| Crystal | Theory | Remark | RI at 633 nm |
|---|---|---|---|
| amorphous Mg55Al45 oxide | ML-r²SCAN with HSE06's shift | a learned potential made the glass; this method failed a lab check | 1.676 |
| amorphous La58Te42 oxide | ML-r²SCAN with HSE06's shift | a learned potential made the glass; this method failed a lab check | 2.048 |
| amorphous Hf67P25Si8 oxide | ML-r²SCAN with HSE06's shift | a learned potential made the glass; this method failed a lab check | 1.868 |
| amorphous TiHfOxNy (Ti:Hf = 59:41, O:N = 50:50) | ML-r²SCAN with HSE06's shift | a learned potential made the glass; this method failed a lab check | 2.69 |
| amorphous Zr0.65Zn0.35O1.65 | ML-r²SCAN with HSE06's shift | a learned potential made the glass; this method failed a lab check | 2.136 |
| amorphous Sb55Zn33Ga8Ge4 oxide | ML-r²SCAN with HSE06's shift | a learned potential made the glass; this method failed a lab check | 2.029 |
| amorphous W0.68Si0.32O2.68 | ML-r²SCAN with HSE06's shift | a learned potential made the glass; this method failed a lab check | 1.772 |
| amorphous Ta0.65Al0.31Ca0.04O2.13 | ML-r²SCAN with HSE06's shift | a learned potential made the glass; this method failed a lab check | 1.959 |
| amorphous Hf0.45Y0.38Si0.17O1.81 | ML-r²SCAN with HSE06's shift | a learned potential made the glass; this method failed a lab check | 1.958 |
| amorphous Si56Ca31B13 oxide | ML-r²SCAN with HSE06's shift | a learned potential made the glass; this method failed a lab check | 1.577 |
| amorphous Si0.53Ti0.33B0.08Ge0.06O1.96 | ML-r²SCAN with HSE06's shift | a learned potential made the glass; this method failed a lab check | 1.704 |
| amorphous HfBOxNy (Hf:B = 91:9, O:N = 21:79) | ML-r²SCAN with HSE06's shift | a learned potential made the glass; this method failed a lab check | 2.621 |